Rough figures, taken from calculations and perturbed at random

{"formula": "monoclinic ZrO2", "sg": "P21/c", "case": "Ga on Zr's site next to Mg on Zr's site", "xc": "approximate DFT-HSE06", "remark": "the host may rearrange around Ga_Zr–Mg_Zr(-1)", "E(1-/3-) - E_VBM [eV]": 2.1}
{"formula": "rhombohedral LaAlO3", "sg": "R-3c", "case": "Sr–Ca defect pair (Sr_La–Ca_La)", "xc": "approximate DFT-HSE06", "E(0/1-) - E_VBM [eV]": 0.36}
{"formula": "monoclinic HfO2", "case": "Y–N defect pair (Y_Hf–N_O)", "xc": "approximate DFT-HSE06", "remark": "N_O(+5) may not be converged", "pair binding energy (positive means attraction) for N_O[5+] + Y_Hf[1-] → (N_O–Y_Hf)[4+] [eV]": 1.11}
{"formula": "bixbyite Y2O3", "sg": "Ia-3", "case": "Mn_i diffusion, q=+3, unpaired electrons: 4", "xc": "approximate DFT-HSE06", "remark": "r2SCAN's barrier changed by -0.33 eV from the smaller supercell to the larger, so it may not be converged in the cell's size", "3D migration energy barrier E_m [eV]": 0.5}